Source of all values: a machine-learned model estimating the named method's output, not calculations or measurements. Some random noise has been added.

Next is V(O)–Co(Al) in rhombohedral AlLaO₃ (R3̄c, rhombohedral), where surrogate hybrid DFT (HSE06) puts the pair binding energy for neutral defects (energy released on pairing) at 1.6 eV.
Based on surrogate hybrid DFT (HSE06), the pairing energy for neutral pair from neutral constituents (positive if bound) for F_C–Coᵢ in 4H-silicon carbide is estimated at 3.7 eV.
Here the binding energy (positive if they attract) (between neutral defects) for the Mn-S pair (Mn_In–Sᵢ) in cubic In₂O₃ is given by surrogate hybrid DFT (HSE06) as 1.23 eV.
Note that the surrogate hybrid DFT (HSE06) binding energy (positive if they attract) (between neutral defects) for a vacancy of Ge next to interstitial Cu in alpha-quartz GeO2 (P3121) is 7.0 eV.
For interstitial C next to interstitial Ta in bixbyite In2O3 (Ia-3), surrogate hybrid DFT (HSE06) gives the E_bind (neutral defects, > 0 is attractive) as 1.8 eV.
Using surrogate hybrid DFT (HSE06), we find that the binding energy (positive if they attract) (between neutral defects) for a tungsten-on-lanthanum substitution paired with fluorine at an interstitial site in hexagonal lanthana is 2.1 eV.
The surrogate hybrid DFT (HSE06) functional places the binding energy (positive if they attract) (between neutral defects) for the (Cr<sub>Ge</sub> + Zn<sub>i</sub>) complex in rutile GeO<sub>2</sub> at 2.9 eV.
Our surrogate hybrid DFT (HSE06) estimate of the binding energy (positive if they attract) (between neutral defects) for the Na<sub>Mg</sub>–Pt<sub>Mg</sub> complex in B1 magnesium oxide is 4.98 eV.
For the Si–Ru complex (Si(O)–Ruᵢ) in monoclinic zirconia, the binding energy (positive if they attract) (between neutral defects) expected from surrogate hybrid DFT (HSE06) is about 2.88 eV.
Surrogate hybrid DFT (HSE06) | the Mn_i-Ru_i associate in 2H-moly disulfide | binding energy Eb for neutral pair from neutral constituents (positive if bound) | 1.4 eV
Density functional theory with surrogate hybrid DFT (HSE06) puts the neutral-pair binding energy (positive when the pair is more stable than its separate neutral parts) for a pair of adjacent defects in 1L-MoTe2 comprising an added B atom on top of the layer and Si occupying one Te site at about 0.79 eV.
Turning to the Tiᵢ–Alᵢ center in tetragonal stannous oxide, the surrogate hybrid DFT (HSE06) binding energy (positive if they attract) (between neutral defects) amounts to -0.7 eV.
The surrogate hybrid DFT (HSE06) result for the binding energy of the complex for neutral pair from neutral constituents (> 0 is attractive) of Sr_{Zn}-Mn_{i} in zinc-blende ZnTe is 0.52 eV.
The table lists the surrogate hybrid DFT (HSE06) binding energy (neutral pair from neutral constituents, energy cost of separating the pair) for Al at an interstitial site paired with Fe at the B position in hexagonal boron nitride as about 4.90 eV.
Q: What is the surrogate hybrid DFT (HSE06) pair binding energy for neutral pair from neutral constituents (positive means attraction) for a Ti interstitial neighboring a F interstitial in h-boron nitride? A: 4.1 eV.
